| Compound | Theory | Remark | n-SBH [eV] |
|---|---|---|---|
| monolayer MoSSe (Se side down) on Pb(110) | ML-r2SCAN+rVV10 with HSE06 band edges | this method failed a lab check | 0.6 |
| monolayer ZrSe3 on Bi(0001) | ML-r2SCAN+rVV10 with HSE06 band edges | this method failed a lab check | 0.4 |
| monolayer WS2 on In(101) | ML-r2SCAN+rVV10 with HSE06 band edges | this method failed a lab check | 0.3 |
| ML α-In2Se3 (tetrahedral In down) contacted by Cd(0001) | ML-r2SCAN+rVV10 with HSE06 band edges | this method failed a lab check | 0.1 |